Machine-learning estimates, not calculations

surrogate HSE06 predicts that Zn on Ga's site next to interstitial O in β-Ga2O3 has a binding energy associated with Zn_Ga(0) + O_i(+1) → Zn_Ga–O_i(+1) of 0.64 eV.

ML-predicted HSE06 gives W on Hf's site next to Y on Hf's site in o-HfO2 (Pca21) a pair binding energy at total charge -1 of 0.06 eV.

estimated HSE06 predicts that Mn on Si's site next to N on C's site in 4H-SiC (remark: shallow levels aren't counted) has a +2/+1 level relative to the VBM of 0.2 eV.

ML-estimated HSE06 predicts that interstitial Li immediately neighbouring interstitial H in rhombohedral LaAlO3 has a binding energy with pair and constituents neutral of 2.59 eV.

estimated r2SCAN gives Sr on C moving with a neighbouring V_C, q = -4 in C (diamond-cubic) a hopping barrier for long-range diffusion of 7.96 eV.

estimated HSE06 gives antimony substituting for silicon beside substitutional cadmium on the silicon sublattice in Si-I a neutral-state association energy of 1.46 eV.

ML-predicted r2SCAN gives mobile interstitial Cr, q = +2 in Al2O3 (C2/m) (θ-phase) a diffusion barrier of 0.81 eV.

ML-estimated HSE06 gives Mn_i(+1) in GaN (wurtzite) a migration barrier of 1.27 eV.

ML-estimated HSE06 predicts that the N_O-F_i complex in rutile SnO2 has a binding energy (positive if they attract) (N_O(0) + F_i(+1) → N_O–F_i(+1)) of 1.73 eV.

ML-predicted HSE06 gives F replacing a P atom beside Cd on the Ga site in zinc-blende GaP a charge-neutral pair binding energy of 2.28 eV.

estimated HSE06 predicts that the As_N-As_N complex in wurtzite AlN (remark: shallow levels aren't counted) has a depth of the +2/+1 level below the CBM of 3.8 eV.

ML-predicted HSE06 gives a nearest-neighbor pair of a Mg_Ga substitution and an Ag atom occupying an In site in InGaZnO4 (P2/m) (an ordered alloy) (remark: shallow levels aren't counted) a 0/-1 level, VBM-referenced of 0.72 eV.